About these data: all values are estimated by a machine-learned model of the named method and are neither calculated nor measured. Some random noise has been added.

System: Cr substituting for Si with the Cu_Si substitutional defect as its nearest neighbour in 4H-SiC; functional: ML-HSE06; pair binding energy (neutral charge states, negative if unbound): 0.8 eV.
ML-r2SCAN predicts the energy of segregation (dopant at the optimal interface site minus dopant in the semiconductor) for the O_i defect at the plane of contact between YPb2 and Si(001) (remark: an idealized interface) to be -0.9 eV.
As for an interstitial Cr atom sitting between the V5Si3 film and the SiGe(001) surface (remark: an idealized interface), the interfacial dopant segregation energy with ML-r2SCAN comes out at -3.12 eV.
For Pt at an interstitial site and the N interstitial side by side in 3C-SiC, the pairing energy (isolated neutral defects minus neutral pair, positive if bound) expected from ML-HSE06 is 2.9 eV.
For a system consisting of an overlayer of NiAl(110) on tungsten carbide-type MoC(10-10) with a sheet density of 1.4e15 C atoms per cm² at the buried interface (remark: not checked against measurements), the ML-r2SCAN interfacial work of separation is 1.9 J/m2.
